tetragonal Rb₄ThSiTe₄S₆(100) slab [#122] by ML-r2SCAN => valence band maximum below the vacuum level 4.78 eV
CeTh3O8 [I-43m] by ML-HSE06 => clamped-ion dielectric permittivity ε(∞) 4.86
monoclinic MgPt₂Sn₂(021) slab [#12] by ML-r2SCAN => γ_surf 0.95 J m-2
monoclinic BaGa₂Si₂O₈ [#14], Ga antisite on the Si site (Ga_Si) by ML-HSE06 (remark: further charges may be stable) => transition level ε(0/-1) measured from the VBM 1.34 eV
monolayer WSe2 on TaS2 by ML-r²SCAN+rVV10 with HSE06 band edges (remark: this method failed a lab check) => Φ_Bn 1.94 eV
hexagonal Pr₄NS₃Br₃ [#186] by ML-r2SCAN => m_e* 3.3 m₀
rhombohedral MnNi₇HgCl₂O₁₅ [#146] by ML-r²SCAN+U => effective mass of a hole (m*_h) 6.0 m₀
rhombohedral ordered GaTe₀.₂₅Se₀.₇₅ [#166] by ML-r²SCAN+rVV10 => heat of formation -0.55 eV/atom
Rh, Ca in dilute solid solution by ML-r2SCAN => enthalpy of solution from the pure element 0.47 eV
TiRe on top of GaSb(001) by ML-r²SCAN with HSE06 band edges (remark: this method failed a lab check) => Φ_Bn 0.38 eV
PdTe₂/monolayer BiOI junction by ML-r²SCAN+rVV10 with HSE06 band edges (remark: this method failed a lab check) => Φ_Bn -0.06 eV
monoclinic Na₈Ga₈Te₃SeS₄O₈(001) slab [#6] by ML-r2SCAN => valence band maximum below the vacuum level 4.63 eV
In0.1875Al0.625Ga0.1875N/In0.125Al0.3125Ga0.5625N on GaN(0001) by ML-HSE06 with spin–orbit coupling (remark: this method failed a lab check) => E_c(second layer) - E_c(first layer) -0.18 eV
tetragonal YPd₃Si [#99] by ML-r2SCAN => G 44.7 GPa
VN(100)/monolayer ZrNCl junction by ML-r²SCAN+rVV10 => energy per unit area to separate the interface into unrelaxed slabs 0.54 J m-2
Ir(001)/NbB(111) (CrB type) stack by ML-r²SCAN+rVV10 (remark: this method failed a lab check) => work of separation 5.62 J m-2
rhombohedral Cs₈Rb₃U₂Mn₆Br₃₃ [#146] by ML-HSE06 => estimated band gap 2.20 eV
anticotunnite Cs₂S(001) grown on cubic CoSi(100) by ML-r²SCAN+rVV10 (remark: this method failed a lab check) => work of separation 0.80 J m-2
non-crystalline Si₀.₇₈Y₀.₁₆Ca₀.₀₆O₁.₅₉₄N₀.₁₇₇ by ML-r²SCAN with HSE06's shift (remark: a learned potential made the glass; this method failed a lab check) => estimated Tauc bandgap E_g 5.87 eV
amorphous Ni47N22Ta15B16 by ML-r2SCAN (remark: a learned potential made the glass) => ΔE_f -0.28 eV/atom
rhombohedral ordered IrSb₁.₅As₁.₅ [#148], temperature: 300 by ML-r²SCAN+rVV10 => average LTC at 300 K excluding isotope scattering, from r2SCAN Boltzmann transport calculations 14.1 W m⁻¹ K⁻¹
CaAg4Al2 [I4/mmm] by ML-r2SCAN => K_0 85 GPa
monoclinic ordered Sr₂HoTa₀.₅Nb₀.₅O₆ [#14] by ML-r²SCAN+rVV10 => G 85 GPa
W(100)/monolayer antimonene junction by ML-r²SCAN+rVV10 with HSE06 band edges (remark: this method failed a lab check) => Φ_Bn 1.14 eV